Formula	Theory	Remark	Density [g/cm³]
non-crystalline Si0.73In0.18Al0.09O1.865	ML-r2SCAN+rVV10	a learned potential made the glass	3.01
amorphous Co70Mo19Si11	ML-r2SCAN meta-GGA	a learned potential made the glass	8.81
non-crystalline Ni0.42Ba0.12B0.46	ML-r2SCAN meta-GGA	a learned potential made the glass	6.06
non-crystalline Ge0.35Te0.1Se0.55	ML-r2SCAN+rVV10	a learned potential made the glass	4.44
non-crystalline Al0.15Zr0.09Te0.76	ML-r2SCAN+rVV10	a learned potential made the glass	5.22
non-crystalline Zr0.83Si0.12Ba0.05O1.95	ML-r2SCAN+rVV10	a learned potential made the glass	5.12
non-crystalline Si0.64La0.28Ga0.08O1.82	ML-r2SCAN+rVV10	a learned potential made the glass	3.79
amorphous Ga40Sn34In26 oxide	ML-r2SCAN+rVV10	a learned potential made the glass	6.24
non-crystalline SiYAlOxNy (Si:Y:Al = 52:36:12, O:N = 34:66)	ML-r2SCAN+rVV10	a learned potential made the glass	3.93
amorphous Sb40S25Te35	ML-r2SCAN+rVV10	a learned potential made the glass	5.22
melt-quenched amorphous (ZnO)<sub>0.684</sub>(TiO<sub>2</sub>)<sub>0.246</sub>(Nb<sub>2</sub>O<sub>5</sub>)<sub>0.07</sub>	ML-r2SCAN+rVV10	a learned potential made the glass	5.10
non-crystalline Zn0.74Te0.26O1.26	ML-r2SCAN+rVV10	a learned potential made the glass	5.60